HfTi3Se6 in C2/m / ML-r²SCAN+rVV10 / estimated band gap: 0.00 eV
Mg3Be6Al3BAu3 in Cmmm / ML-r2SCAN / estimated band gap: 0.00 eV